ML-r²SCAN+rVV10 with HSE06 band edges predicts that a Cu₃Au(111) contact to single-layer titanium trisulfide (remark: this method failed a lab check) has an n-type barrier height of 0.2 eV.
ML-r²SCAN+rVV10 gives a neutral P-site vacancy in rhombohedral InGa₄P₅ (R3m) (P-rich) a ΔEf of 2.8 eV.
ML-r2SCAN gives the (301) surface of ZrTc2O6 (P42/mnm) a surface energy γ of 1.6 J m⁻².
ML-r²SCAN+rVV10 predicts that Ge₄As₂Te₇(0001) [R3̄m] on LaPt₂(111) [Fd3̄m] (remark: this method failed a lab check) has a separation work of 1.9 J m⁻².